Estimated by a model fitted to DFT

ML-predicted HSE gives In on C's site next to O on C's site in C (space group Fd-3m) (remark: shallow levels aren't counted) a transition level above valence band (-1/-2) of 4.83 eV.
ML-estimated HSE predicts that Mo on Ga's site next to interstitial H in wurtzite GaN (space group P63mc) has a binding energy (positive if they attract) (Mo_Ga(0) + H_i(-1) → Mo_Ga–H_i(-1)) of 0.86 eV.
ML-estimated HSE predicts that Ta diffusing interstitially in 3C-SiC (net charge 0) has a migration barrier of 1.76 eV.
ML-estimated HSE predicts that migration of the Se<sub>O</sub>–v<sub>O</sub> pair in polar orthorhombic HfO<sub>2</sub> (net charge 0) has a migration barrier of 3.1 eV.
estimated HSE gives the Hf<sub>Al</sub>-Na<sub>i</sub> associate in wurtzite AlN (space group #186) (remark: shallow levels aren't counted) a transition level above valence band (+1/0) of 4.56 eV.
estimated HSE gives Cr diffusing interstitially in zinc-blende GaAs (doubly positive) a migration barrier of 0.8 eV.
surrogate HSE gives Se on Sb's site next to Ta on Ga's site in zinc-blende GaSb (space group F-43m) a binding energy (positive if they attract) (between neutral defects) of 0.25 eV.
ML-estimated HSE predicts that the Be<sub>Cu</sub>-S<sub>O</sub> associate in cuprite Cu<sub>2</sub>O has a binding energy (positive if they attract) (Be_Cu(0) + S_O(0) → Be_Cu–S_O(0)) of 0.26 eV.
surrogate HSE gives the S<sub>O</sub>-v<sub>Sr</sub> associate in tetragonal SrTiO<sub>3</sub> (space group #140) (remark: shallow levels aren't counted) a transition level below conduction band (+4/+2) of 2.11 eV.
estimated HSE predicts that the S<sub>O</sub>-v<sub>Zr</sub> associate in baddeleyite (ZrO<sub>2</sub>) has a binding energy (positive if they attract) (S_O(+2) + v_Zr(0) → S_O–v_Zr(+2)) of 6.29 eV.
surrogate HSE gives the F<sub>i</sub>-N<sub>i</sub> associate in α-Al<sub>2</sub>O<sub>3</sub> (remark: shallow levels aren't counted) a transition level above valence band (+2/+1) of 1.3 eV.
ML-estimated HSE predicts that the Al<sub>Zr</sub>-Cu<sub>Zr</sub> associate in HfZrO<sub>4</sub> (space group #7) (alloy with ordered site occupancy) has a binding energy (positive if they attract) (Fermi level at the host's own trapped hole's level) of 0.84 eV.
ML-estimated HSE gives P on In's site next to S on O's site in bixbyite In2O3 (space group Ia-3) a binding energy (positive if they attract) (between neutral defects) of 1.14 eV.
ML-HSE gives the Ni<sub>i</sub>-O<sub>i</sub> associate in diamond cubic Si a binding energy (positive if they attract) (Ni_i(0) + O_i(0) → Ni_i–O_i(0)) of 0.36 eV.
ML-HSE gives Fe on Si's site next to interstitial Be in α-quartz SiO2 (space group P3221) a binding energy (positive if they attract) (Fe_Si(-1) + Be_i(0) → Fe_Si–Be_i(-1)) of 0.51 eV.
surrogate HSE predicts that the P<sub>O</sub>-Sn<sub>Ga</sub> associate in monoclinic Ga<sub>2</sub>O<sub>3</sub> (remark: shallow levels aren't counted) has a transition level above valence band (+6/+4) of 1.19 eV.
ML-estimated HSE predicts that the Se<sub>N</sub>-Sn<sub>Si</sub> associate in β-Si<sub>3</sub>N<sub>4</sub> has a binding energy (positive if they attract) (between neutral defects) of 0.82 eV.
ML-estimated r²SCAN predicts that Bi diffusing interstitially in wurtzite ZnO (singly positive) has a migration barrier of 0.93 eV.
estimated HSE predicts that the Sn<sub>Ge</sub>-Mn<sub>i</sub> associate in diamond-cubic Ge (space group #227) (remark: shallow levels aren't counted) has a transition level above valence band (+1/0) of 0.64 eV.
ML-HSE predicts that the Ga<sub>Ge</sub>-Li<sub>i</sub> associate in argutite (GeO<sub>2</sub>) has a binding energy (positive if they attract) (between neutral defects) of 4.04 eV.
estimated HSE gives the v<sub>B</sub>-Na<sub>i</sub> associate in c-BN a binding energy (positive if they attract) (v_B(-2) + Na_i(+1) → v_B–Na_i(-1)) of 4.23 eV.